Estimated by a model fitted to DFT

3C-SiC, migration of the K(Si)–V(Si) pair, q = +1 by ML-estimated DFT (r2SCAN) => migration barrier 5.18 eV